ML estimates for known or invented materials.

compound; functional; remark; threshold shift [V]
amorphous SiO2/HfO2 with an oxide layer of 75% V and 25% Te; ML-r²SCAN; "a learned potential made the glass; this method failed a lab check; the HfO2 is largely crystalline"; -0.47
a-SiO2/(Nb,Y)Ox/a-HfO2 (interlayer with Nb:Y = 50:50 and 3.6×10¹⁴ cations cm⁻²); ML-r²SCAN; "a learned potential made the glass; this method failed a lab check; the HfO2 is largely crystalline"; -0.20
amorphous SiO2/HfO2 with an oxide layer of 75% Y and 25% Ra; ML-r²SCAN; "a learned potential made the glass; this method failed a lab check; the HfO2 is largely crystalline"; -0.64
amorphous SiO2–HfO2 dielectric stack incorporating a layer of Ta–Cs–O with cation fractions of 75% Ta and 25% Cs; ML-r²SCAN; "a learned potential made the glass; this method failed a lab check; the HfO2 is largely crystalline"; -0.80
amorphous SiO2–HfO2 dielectric stack incorporating a layer of Cs–Ba–O with cation fractions of 75% Cs and 25% Ba; ML-r²SCAN; "a learned potential made the glass; this method failed a lab check; the HfO2 is largely crystalline"; -2.08
amorphous SiO2–HfO2 dielectric stack incorporating a layer of Ca–Ti–O with cation fractions of 75% Ca and 25% Ti; ML-r²SCAN; "a learned potential made the glass; this method failed a lab check; the HfO2 is largely crystalline"; -0.66
amorphous SiO2–HfO2 dielectric stack whose polonium oxide interlayer contains 10.9×10¹⁴ cations per square centimetre; ML-r²SCAN; "a learned potential made the glass; this method failed a lab check; the HfO2 is largely crystalline"; -0.84
amorphous SiO2–HfO2 dielectric stack incorporating a layer of Mg–Lu–O with cation fractions of 50% Mg and 50% Lu; ML-r²SCAN; "a learned potential made the glass; this method failed a lab check; the HfO2 is largely crystalline"; -0.28
amorphous SiO2–HfO2 dielectric stack whose niobium oxide interlayer contains 10.9×10¹⁴ cations per square centimetre; ML-r²SCAN; "a learned potential made the glass; this method failed a lab check; the HfO2 is largely crystalline"; -0.24
amorphous SiO2–HfO2 dielectric stack incorporating a layer of Ce–Sr–O with cation fractions of 50% Ce and 50% Sr; ML-r²SCAN; "a learned potential made the glass; this method failed a lab check; the HfO2 is largely crystalline"; -0.73
amorphous SiO2/HfO2 with an oxide layer of Tm, at 10.9×10¹⁴ cations/cm²; ML-r²SCAN; "a learned potential made the glass; this method failed a lab check; the HfO2 is largely crystalline"; -0.24
amorphous SiO2–HfO2 dielectric stack incorporating a layer of Ga–Ti–O with cation fractions of 75% Ga and 25% Ti; ML-r²SCAN; "a learned potential made the glass; this method failed a lab check; the HfO2 is largely crystalline"; 0.11
amorphous SiO2–HfO2 dielectric stack incorporating a layer of Ta–Tm–O with cation fractions of 50% Ta and 50% Tm; ML-r²SCAN; "a learned potential made the glass; this method failed a lab check; the HfO2 is largely crystalline"; -0.08
amorphous SiO2–HfO2 dielectric stack incorporating a layer of Nb–P–O with cation fractions of 75% Nb and 25% P; ML-r²SCAN; "a learned potential made the glass; this method failed a lab check; the HfO2 is largely crystalline"; -0.33
amorphous SiO2–HfO2 dielectric stack incorporating a layer of Ga–Li–O with cation fractions of 50% Ga and 50% Li; ML-r²SCAN; "a learned potential made the glass; this method failed a lab check; the HfO2 is largely crystalline"; -0.53
amorphous SiO2–HfO2 dielectric stack incorporating a layer of Sr–Y–O with cation fractions of 75% Sr and 25% Y; ML-r²SCAN; "a learned potential made the glass; this method failed a lab check; the HfO2 is largely crystalline"; -1.01